ordered Sn0.5Ge0.5Te (R3m, #160), silicon on the germanium site; ML-r2SCAN+rVV10 with HSE06 band edges (remark: further charges may be stable); charge-state transition level (+/0) referenced to the VBM 0.01 eV
BaZn2(PO4)2 (P2_1/c, #14), barium antisite on the zinc site; ML-r2SCAN with HSE06 band edges (remark: further charges may be stable); charge-state transition level (+/0) referenced to the VBM 1.06 eV
WSe2 (P63/mmc), Te on W's site; ML-r2SCAN+rVV10 with HSE06 band edges (remark: further charges may be stable); charge-state transition level (+/0) referenced to the VBM 0.31 eV
CuAlAs2 (P-421m), Co on Cu's site; ML-HSE (remark: further charges may be stable); charge-state transition level (+/0) referenced to the VBM 0.38 eV
Cu2HgSiTe2S2 (C2, #5), magnesium on the copper site; ML-r2SCAN with HSE06 band edges (remark: further charges may be stable); charge-state transition level (+/0) referenced to the VBM 1.04 eV
Ca3SrZn2W2O12 (R3m), F on O's site; ML-r2SCAN with HSE06 band edges (remark: further charges may be stable); charge-state transition level (+/0) referenced to the VBM 3.79 eV
NiPd3S4 (P4_2/m, #84), sulfur antisite on the nickel site; ML-HSE (remark: further charges may be stable); charge-state transition level (+/0) referenced to the VBM 0.72 eV
ordered MgSe0.5S0.5 (R3m, #160), selenium antisite on the magnesium site; ML-HSE (remark: further charges may be stable); charge-state transition level (+/0) referenced to the VBM 1.07 eV
Sr5Ti2N6 (C2/c, #15), strontium interstitial; ML-r2SCAN with HSE06 band edges (remark: further charges may be stable); charge-state transition level (+/0) referenced to the VBM 2.50 eV
PdF4 (Fdd2, #43), zinc in an interstitial position; ML-HSE (remark: further charges may be stable); charge-state transition level (+/0) referenced to the VBM 1.77 eV
Bi2Te2Se (R-3m, #166), hydrogen in an interstitial position; ML-HSE (remark: further charges may be stable); charge-state transition level (+/0) referenced to the VBM 0.69 eV
Na3PO4 (Pmn2_1, #31), iodine on the oxygen site; ML-r2SCAN with HSE06 band edges (remark: further charges may be stable); charge-state transition level (+/0) referenced to the VBM 3.95 eV
ZnGeAsP (Cc, #9), arsenic vacancy; ML-HSE (remark: further charges may be stable); charge-state transition level (+/0) referenced to the VBM 0.37 eV
Y2O3 (Pnma), C on O's site; ML-DD-RSH-CAM (remark: further charges may be stable); charge-state transition level (+/0) referenced to the VBM 3.74 eV
CaGeO3 (Pnma, #62), chlorine on the oxygen site; ML-r2SCAN with HSE06 band edges (remark: further charges may be stable); charge-state transition level (+/0) referenced to the VBM 3.91 eV
CaZn3O4 (Cm), F on O's site; ML-r2SCAN with HSE06 band edges (remark: further charges may be stable); charge-state transition level (+/0) referenced to the VBM 2.95 eV
PtS (P4_2/m, #84), fluorine on the sulfur site; ML-r2SCAN with HSE06 band edges (remark: further charges may be stable); charge-state transition level (+/0) referenced to the VBM 1.16 eV
KS2O3 (Cc, #9), hydrogen in an interstitial position; ML-HSE (remark: further charges may be stable); charge-state transition level (+/0) referenced to the VBM 2.45 eV
EuYGe2O7 (C2), N on O's site; ML-r2SCAN with HSE06 band edges (remark: further charges may be stable); charge-state transition level (+/0) referenced to the VBM 1.17 eV
Ba2MgAs2 (Cmc21), La on Ba's site; ML-DD-RSH-CAM (remark: further charges may be stable); charge-state transition level (+/0) referenced to the VBM 1.65 eV
Ag3Cu3P2S8 (P1, #1), chlorine on the sulfur site; ML-r2SCAN with HSE06 band edges (remark: further charges may be stable); charge-state transition level (+/0) referenced to the VBM 1.01 eV
BSbS4 (P-1), Cl on S's site; ML-HSE (remark: further charges may be stable); charge-state transition level (+/0) referenced to the VBM 1.27 eV
Mg2V2O7 (P-1), interstitial H; ML-r2SCAN with HSE06 band edges (remark: further charges may be stable); charge-state transition level (+/0) referenced to the VBM 2.74 eV
In6WO12 (R-3, #148), magnesium on the indium site; ML-r2SCAN with HSE06 band edges (remark: further charges may be stable); charge-state transition level (+/0) referenced to the VBM 0.90 eV